1. BaMoO3(100) (Pm-3m)/YRh2(111) (Fd-3m): ML-r2SCAN+rVV10 (remark: this method failed a lab check) work of separation W_sep 3.20 J/m^2